These calculated values have been blurred a little, so none is exact

A complex of Mo in place of one W atom and N in place of one S atom in bulk 2H-WS2 was studied in approximate HSE06, where its association energy for Mo_W(0) + N_S(0) → Mo_W–N_S(0) equals -0.3 eV.
Within approximate HSE06, N on O's site next to Sn on Ga's site in β-Ga2O3 is found to have a transition level above valence band (+2/+1) of 0.76 eV.
Within approximate HSE06, a missing Si atom in β-Si3N4 (remark: v_Si can rearrange into a lower defect) is found to have a E(0/-1) − E_VBM of 0.58 eV.
Aluminum substituting for hafnium paired with substitutional barium on the hafnium sublattice in m-HfO2 was studied in approximate HSE06 (remark: the host may rearrange around Al_Hf–Ba_Hf(0); the host may rearrange around Ba_Hf(0)), where its binding energy of the complex formed via Al_Hf(0) + Ba_Hf(0) → Al_Hf–Ba_Hf(0) equals 2.21 eV.